non-crystalline Y19Si70H11 (at.%, density 2.479 g/cm³) was studied in ML-r²SCAN+rVV10 (remark: a learned potential made the glass), where its formation energy E_f equals -0.1 eV per atom.
Within ML-DFT-r2SCAN, AlZn5 (Cmmm) is found to have a plasma energy ħω_p of 9.9 eV.
Within ML-DFT-r2SCAN, CrLuB2 (Pnma) is found to have a compression modulus of 150 GPa.
Within ML-DFT-r2SCAN, the (100) surface of Cu2CSe3 (C2) is found to have a vacuum work function of 5.2 eV.
AgAsOS (P2_1) was studied in ML-DFT-r2SCAN, where its static relative permittivity equals 9.
The (101) surface of La2MoN4 (Pnma) was studied in ML-DFT-r2SCAN, where its surface energy equals 1.0 J/m².
Within ML-DFT-r2SCAN, RaAc2Sc2Sn2F22 (P21) is found to have a hole mass of 32 m0.
Tb on Pd's site in PdO2 (P63/mmc) (in the growth that favours it most) was studied in ML-r²SCAN+rVV10 with HSE06 band edges (remark: further charges may be stable), where its defect formation enthalpy with the Fermi energy at midgap equals 3.2 eV.